Estimates for ideal, clean interfaces

[estimated r²SCAN+rVV10] trigonal Hf2N2S(01-11) covered by monoclinic TaSb2(001) (remark: this method failed a lab check: work of separation): ideal work of separation (W_sep) = 1.84 J/m²
[estimated r²SCAN+rVV10] Pm-3n V3Sn(111) on P6/mmm ThNi2(0001): ideal work of separation (W_sep) = 5.07 J/m²
[estimated r²SCAN+rVV10] cubic Mg2Ge(110) covered by cubic YNiBi(110): ideal work of separation (W_sep) = 1.88 J/m²
[estimated r²SCAN+rVV10] Cmcm HfTe5(010) on P63/mmc Pt2Si3(0001): ideal work of separation (W_sep) = 0.87 J/m²
[estimated r²SCAN+rVV10] tetragonal Si3Ge(112) [diamond structure (110)] covered by TiSi2(010) (Cmcm) (remark: this method failed a lab check: work of separation): ideal work of separation (W_sep) = 2.6 J/m²
[estimated r²SCAN+rVV10] Fm-3m Co2MnSi(110) on P4/nmm SmSF(001) (remark: this method failed a lab check: work of separation): ideal work of separation (W_sep) = 1.43 J/m²
[estimated r²SCAN+rVV10] hexagonal LiPd(10-10) covered by tetragonal NbTe4(110): ideal work of separation (W_sep) = 1.58 J/m²
[estimated r²SCAN+rVV10] interface between Cd(0001) and Hf-terminated HfB2(0001) (aluminium diboride type) (remark: this method has passed no lab check, and failed one on pairs that react): separation work = 3.1 J/m²